At the ML-r²SCAN shifted to the HSE06 gap level, CdBi2TiO6 (space group R3) shows a long-wavelength refractive index of 2.36.
According to ML-r²SCAN+rVV10 shifted to the HSE06 gap, Al₂SrSi₄S₁₂ (space group P4/mcc) has a long-wavelength refractive index of 2.14.
At the ML-r²SCAN+rVV10 shifted to the HSE06 gap level, C7H11NO3S (space group Cc) shows a long-wavelength refractive index of 1.63.
At the ML-r²SCAN+U shifted to the HSE06 gap level, the magnesium nickel iron oxide MgNi₃FeO₈ (space group C2/c) shows a long-wavelength refractive index of 2.48.
At the ML-r²SCAN+rVV10 shifted to the HSE06 gap level, the calcium uranium bromide CaUBr₆ (space group Imm2) shows a long-wavelength refractive index of 1.80.
According to ML-r²SCAN+rVV10 shifted to the HSE06 gap, RbTlInPdBr5 (space group P-1) has a long-wavelength refractive index of 2.08.
According to ML-r²SCAN+rVV10 shifted to the HSE06 gap, MgAl6Ge2Se12 (space group P-1) has a long-wavelength refractive index of 2.51.
At the ML-r²SCAN+rVV10 shifted to the HSE06 gap level, Mo₂BrSe₃ (space group P3m1) shows a long-wavelength refractive index of 3.43.
According to ML-r²SCAN+U shifted to the HSE06 gap, Co3Pa(BO3)4 (space group C2) has a long-wavelength refractive index of 2.09.
According to ML-r²SCAN+U shifted to the HSE06 gap, the cesium cadmium titanium fluoride Cs₂CdTiF₆ (space group Immm) has a long-wavelength refractive index of 1.587.
At the ML-r²SCAN+rVV10 shifted to the HSE06 gap level, ScAlI4 (space group C2/m) shows a long-wavelength refractive index of 2.59.
At the ML-r²SCAN shifted to the HSE06 gap level, IrP3 (space group P-1) shows a long-wavelength refractive index of 3.63.
At the ML-r²SCAN+rVV10 shifted to the HSE06 gap level, C₁₇H₂₃F₂N₃O₂Zn (space group P1) shows a long-wavelength refractive index of 1.68.
At the ML-r²SCAN+U+rVV10 shifted to the HSE06 gap level, the magnesium barium cobalt oxide MgBaCo₅O₁₂ (space group P1) shows a long-wavelength refractive index of 2.46.
According to ML-r²SCAN shifted to the HSE06 gap, half-Heusler AlLiGe has a long-wavelength refractive index of 3.61.
At the ML-r²SCAN+rVV10 shifted to the HSE06 gap level, CdHI (space group C2) shows a long-wavelength refractive index of 2.12.
According to ML-r²SCAN+U shifted to the HSE06 gap, Ca5Sn9MnGe9S33 (space group P-6) has a long-wavelength refractive index of 2.62.
According to ML-r²SCAN+rVV10 shifted to the HSE06 gap, KNaBr2 (space group P4/mmm) has a long-wavelength refractive index of 1.67.
According to ML-r²SCAN+rVV10 shifted to the HSE06 gap, Bi₂Cs₃Br₆Cl₃ (space group P3̄m1) has a long-wavelength refractive index of 2.01.
According to ML-r²SCAN+rVV10 shifted to the HSE06 gap, C₁₀H₈In₆Zn (space group C2/c) has a long-wavelength refractive index of 2.56.
At the ML-r²SCAN+rVV10 shifted to the HSE06 gap level, the gallium chloride Ga₂Cl₆ (space group P2₁/c) shows a long-wavelength refractive index of 1.73.
At the ML-r²SCAN+rVV10 shifted to the HSE06 gap level, SrB₂Se₆ (space group Cmce) shows a long-wavelength refractive index of 2.44.
According to ML-r²SCAN+rVV10 shifted to the HSE06 gap, Ti2SeCl6 (space group C2/m) has a long-wavelength refractive index of 2.32.
At the ML-r²SCAN shifted to the HSE06 gap + SOC level, the rubidium thallium aluminum fluoride Rb₂TlAlF₆ (space group Fm3̄m) shows a long-wavelength refractive index of 1.553.
At the ML-r²SCAN+U shifted to the HSE06 gap level, FeGdTeO₆ (space group P3̄1c) shows a long-wavelength refractive index of 1.96.
According to ML-r²SCAN+U shifted to the HSE06 gap, the iron zirconium tungsten oxide Fe₂ZrWO₈ (space group Cmmm) has a long-wavelength refractive index of 2.32.
According to ML-r²SCAN+U+rVV10 shifted to the HSE06 gap, the francium silver manganese bromide FrAgMnBr₄ (space group P2₁/m) has a long-wavelength refractive index of 1.86.
At the ML-r²SCAN+rVV10 shifted to the HSE06 gap level, C3H14Cl2N2O13S2U2 (space group P21) shows a long-wavelength refractive index of 1.70.
According to ML-r²SCAN+rVV10 shifted to the HSE06 gap, AlP₂O₆ (space group C2/c) has a long-wavelength refractive index of 1.62.
According to ML-r²SCAN shifted to the HSE06 gap, LaHo₃O₁₂H₁₂ (space group P6̄) has a long-wavelength refractive index of 1.72.
According to ML-r²SCAN+rVV10 shifted to the HSE06 gap, CdK₂Cs₃H₄Se₂I₇ (space group C2/m) has a long-wavelength refractive index of 1.87.
At the ML-r²SCAN shifted to the HSE06 gap level, the zirconium molybdenum oxide ZrMo₆O₂₀ (space group Fm3̄) shows a long-wavelength refractive index of 2.09.